Machine-learning estimates, not calculations

formula & functional & remark & work of separation W$_{sep}$ [J/m^2] \\
\hline
Pm-3m YZn(100) on P4mm PbTiO3(100) & ML-estimated r2SCAN+rVV10 & this method failed a lab check: work of separation & 2.7 \\
orthorhombic HfTe$_{5}$(010)/cubic Fe$_{3}$Al(111) stack & ML-estimated r2SCAN+rVV10 & - & 1.9 \\
orthorhombic PtGe(001)/tetragonal Pa(110) stack & ML-estimated r2SCAN+rVV10 & - & 3.5 \\
I4/mcm TiSb2(112) on P63/mmc Mo2GaC(0001) & ML-estimated r2SCAN+rVV10 & - & 3.5 \\
cubic Pd$_{3}$Sn(100)/hexagonal Er(10-10) stack & ML-estimated r2SCAN+rVV10 & - & 4.1 \\
P63/mmc Ti3AlC2(0001) on P63/mmc Ti2GaN(0001) & ML-estimated r2SCAN+rVV10 & - & 4.9 \\
Zr(0001) on TaN-ended TaN(0001) (ε-TaN structure) & ML-estimated r2SCAN+rVV10 & this method has passed no lab check, and failed one on pairs that react & 5.2 \\
orthorhombic Hf$_{3}$AlN(001)/cubic Pd$_{3}$Sn(111) stack & ML-estimated r2SCAN+rVV10 & - & 3.4 \\
Au(001) deposited on SrSnO$_{3}$(001) (orthorhombic perovskite structure) & ML-estimated r2SCAN+rVV10 & this method failed a lab check: a work of adhesion's change between two substrates & 1.2 \\
orthorhombic CrB$_{4}$(001)/TaN(10-10) [P-6m2] stack & ML-estimated r2SCAN+rVV10 & - & 2.8 \\
trigonal V$_{6}$C$_{5}$(0001)/hexagonal ZrB$_{2}$(10-11) stack & ML-estimated r2SCAN+rVV10 & - & 4.2 \\
hexagonal PdTe(0001)/cubic Cs$_{2}$SnCl$_{6}$(100) stack & ML-estimated r2SCAN+rVV10 & this method failed a lab check: work of separation & 0.1 \\
hexagonal NbSi$_{2}$(10-10)/cubic CaF$_{2}$(111) stack & ML-estimated r2SCAN+rVV10 & this method failed a lab check: work of separation & 0.8 \\
trigonal Ag$_{2}$BaS$_{2}$(0001)/orthorhombic PbCl$_{2}$(001) stack & ML-estimated r2SCAN+rVV10 & - & 0.5 \\
I41/amd MoB(001) on R3m Ga3PO7(11-20) & ML-estimated r2SCAN+rVV10 & this method failed a lab check: work of separation & 2.2 \\
Pbcn AlTaO4(010) on R-3m AgInO2(11-20) & ML-estimated r2SCAN+rVV10 & - & 1.1 \\
rhombohedral B$_{13}$C$_{2}$(0001)/tetragonal PdHg(110) stack & ML-estimated r2SCAN+rVV10 & - & 2.4 \\
Fe(110) deposited on TiAl-terminated Ti$_{3}$AlC(111) (antiperovskite structure) & ML-estimated r2SCAN+rVV10 & this method has passed no lab check, and failed one on pairs that react & 4.8 \\
cubic Cu(100)/tetragonal SrMoO$_{4}$(101) stack & ML-estimated r2SCAN+rVV10 & this method failed a lab check: work of separation & 0.6 \\
Pd(111) on In2O3(01−12) (corundum structure) & ML-estimated r2SCAN+rVV10 & this method failed a lab check: a work of adhesion's change between two substrates & 1.8 \\
hexagonal V$_{2}$GaC(10-10)/cubic NiAl(110) stack & ML-estimated r2SCAN+rVV10 & - & 2 \\
cubic YbIn(110)/trigonal BeF$_{2}$(10-10) stack & ML-estimated r2SCAN+rVV10 & this method failed a lab check: work of separation & 1.2 \\
Zn(0001) deposited on VC(110) (rock salt structure) & ML-estimated r2SCAN+rVV10 & this method has passed no lab check, and failed one on pairs that react & 2.7 \\
F-43m ZnTe(111)A on Fm-3m SnTe(111) & ML-estimated r2SCAN+rVV10 & - & 0.5 \\